Estimates, from a fitted model

# ML-estimated linear thermal expansion coefficient [10⁻⁶/K]; ML-estimated average volume per atom [Å³]; ML-estimated highest zone-center phonon frequency [cm-1]; ML-estimated bulk modulus B [gigapascals]; ML-estimated Debye temperature Θ_D [K]
BaSn6Se3S10: 11.5, 25.4, 330, 29.7, 210
Mg0.96Pb0.04: 24.7, 23.2, 270, 36.4, 350
Gd8Cu3B2O18: 9.1, 12.54, 1000, 142, 380
NaGaSe2: 20.7, 24.2, 260, 30.9, 210
iodine(III) fluoride: 35.3, 17.30, 600, 13.5, 170
La2SrO4: 12.6, 16.68, 550, 91, 360
YbNiP2: 12.3, 15.65, 370, 121, 340
EuSiBrO3: 10.1, 15.98, 920, 74, 320
PRuO: 6.5, 12.04, 690, 218, 630
Ti0.9Ge0.1ZrO6.5: 7.4, 13.59, 1000, 81, 450
Mg3Cu4As4O17: 8.2, 11.80, 940, 83, 450
Ru5Ge2: 9.4, 13.81, 280, 253, 380
As0.95P0.05: 19.2, 22.6, 350, 35.4, 250
Y6Fe2S3N6: 9.5, 15.96, 620, 116, 400
Al2SnO5: 7.2, 10.74, 890, 180, 650
triclinic RuN3O9 (No. 2): 26.2, 13.55, 1700, 13.8, 230